Estimates, from a fitted model

# ML-estimated mean atomic volume [Å³]; ML-estimated T_m [K]; ML-estimated bulk modulus [GPa]
BaKYbGe3O9: 15.16 1761 80
H2Zn3P4O14: 10.99 984 59
Ge6HoPtSr2: 21.8 1424 76
La4PrSc3O12: 13.96 2420 160
Cs2CoI4: 46.6 737 10
K2Ho2Sb2TeO10: 15.02 1519 80
LiH3C4N2O: 10.14 569 18
Ba5Co5BrO13: 14.69 1618 100
C9H6O7Sm: 10.78 660 23
P3NiGe3: 17.65 995 90
CoHg(OCN)4: 16.38 587 22
Nd3GaTe4.9Se0.1O: 28.4 1465 49
MnAs2TeO7: 14.01 1047 55
K2Sn3PdSe5: 28.8 880 24
CaBe13: 9.91 1710 100
H6PBrC5O3: 11.71 451 11
FePr2MnS5: 20.5 1610 73
Hf(CrSn)6: 17.67 1356 90
Er2SbAu2: 22.7 1715 90
Zr2PtSi4: 16.26 1920 160
Tl2CrH8Cl5O4: 16.23 541 17
NaEuCoWO6: 11.81 1569 130
Sr2SiO3F2: 14.27 1790 78
MgCo2B2: 9.85 1560 160
Fe3Mo3Si0.03C0.97: 12.12 1732 260
NbCrS4: 18.32 1417 49
ScAlCo2: 13.30 1767 160
BaSm4S7: 24.3 1931 70
Y3Ni4: 18.24 1242 90
KBiO3: 16.63 1282 56
CaH9C4O3: 8.80 425 18
LiMgSbAu: 18.56 1056 62